# Predictions of a model fitted to DFT (not simulated directly)

Calculations on S₇Al₂As₆ in No. 119 with ML-r²SCAN yield an estimated band gap of 1.33 eV.